# Predictions of a model fitted to DFT for known or invented materials (not simulated directly)

[ML-r2SCAN] tetragonal Nb₅Cr₅Se₄S₆ in No. 129: F_vib including zero-point energy at 600 K = -118 meV per atom
[ML-r2SCAN] tetragonal Al₅Mn₄Ni in No. 123: ρ·λ = 16.5 ×10⁻¹⁶ Ω m²
[ML-r2SCAN] orthorhombic Th₂NiB₁₀ in No. 55: bulk-to-shear modulus ratio = 1.31
[ML-r2SCAN + SOC] orthorhombic Bi₃SbSeS₂ in No. 36: k-linear conduction-band spin-splitting coefficient = 1.2155 eV Å
[ML-r2SCAN+rVV10] Ba2Ni2Pd in R-3m: imaginary part of the interband dielectric function at 0.5 eV = 41.7
[ML-r2SCAN] EuPdIn in Pnma: Fermi-level DOS including spin-orbit effects = 1.04 per eV per atom
[ML-r2SCAN] tetragonal Y₃MgGe₂ in No. 123: imaginary part of the interband dielectric function at 1.25 eV = 23.6
[ML-r2SCAN] YNiGaSi2 in P4/nmm: resistivity × MFP, worst axis = 47.1 ×10⁻¹⁶ Ω m²